Neither calculated nor measured, every value below is a machine-learned model's estimate of what the named method would find. Some random noise has been added.

The surrogate r2SCAN value of the best-site segregation energy (interface minus semiconductor interior) for the Co interstitial in the interfacial region of Sr/Ge(001) (remark: an idealized interface) is -1.5 eV.
If surrogate r2SCAN is used for a single As atom replacing Si in the interfacial region of Zr2Cu/Si(111) (remark: an idealized interface), the resulting best-site segregation energy is about -0.9 eV.
Evaluating the dopant segregation energy (best interface site relative to the semiconductor interior, negative if the interface is preferred) for Mo at an interstitial site at the interface between Mg and Si(110) (remark: an idealized interface) with surrogate r2SCAN gives -1.2 eV.
What does surrogate r2SCAN give for the solute segregation energy (energy with the dopant at its preferred interface site less that with it in the semiconductor) of an extra Cr atom between lattice sites at the TaGe2 (CrSi2 type)/Ge(111) interface (remark: an idealized interface)? -3.4 eV.
Here the energy of segregation (dopant at the optimal interface site minus dopant in the semiconductor) for substitutional N at the Ta2C (relaxed from COD 8101059)/Ge(111) interface (remark: an idealized interface) is given by surrogate r2SCAN as -3.4 eV.
For a system consisting of the W_i defect at the plane of contact between amorphous Y0.6B0.4O1.5 and Si(001) (remark: an idealized interface; a learned potential made the glass), the surrogate r2SCAN segregation energy (dopant energy at the best interface site minus that inside the semiconductor) is 0.4 eV.
Question: For a single Zn atom replacing Si at the Re/Si(001) interface (remark: an idealized interface), what is the energy of segregation (dopant at the optimal interface site minus dopant in the semiconductor) in surrogate r2SCAN? Answer: -1.9 eV.
In the case of a single Pt interstitial at the buried interface of Zn (hcp)-covered Si(110) (remark: an idealized interface), the segregation energy (best interface site versus semiconductor bulk, negative values favour pile-up) from surrogate r2SCAN is -2.2 eV.
Question: For Pt on Ge(111) with a single Te atom replacing Ge at the interface (remark: an idealized interface), what is the interfacial segregation energy (energy at the preferred interface site, taking the semiconductor interior as zero) in surrogate r2SCAN? Answer: -2.0 eV.
If you need the interface segregation energy for Pt2Si on Si(110) with N substituting for Si at the interface (remark: an idealized interface), surrogate r2SCAN gives -1.6 eV.
Note on B on a host lattice site where TiNi2Ga meets Si(001) (remark: an idealized interface): best-site segregation energy with surrogate r2SCAN is about -1.2 eV.
In the case of an interface between CoSi2 and Ge(001) containing the W interstitial (remark: an idealized interface), the interfacial dopant segregation energy from surrogate r2SCAN is -4.2 eV.
